Estimated by a model fitted to DFT

{"compound": "polar orthorhombic HfO2", "system": "Cu on the Hf sublattice and W occupying one Hf site side by side", "method": "ML-estimated HSE06", "neutral complex dissociation energy [eV]": 4.77}
{"compound": "wurtzite GaN", "system": "first-neighbour pair formed by C at a site normally held by Ga and substitutional La on the Ga site", "method": "ML-predicted HSE06", "binding energy for all-neutral constituents [eV]": 1.04}
{"compound": "α-Al2O3", "system": "Be_Al-Na_i pair", "method": "estimated HSE06", "Fermi-level-dependent binding energy at the valence band's top [eV]": -0.14}
{"compound": "4H-SiC", "space_group": "P63mc", "system": "Ge_Si-Cu_i pair", "method": "estimated HSE06", "binding energy evaluated at mid-gap [eV]": 0.09}
{"compound": "β-Ga2O3", "system": "Ag substituting for Ga and a single C atom replacing O side by side", "method": "surrogate HSE06", "remark": "shallow levels aren't counted", "+4/+2 charge-state transition energy above the VBM [eV]": 2}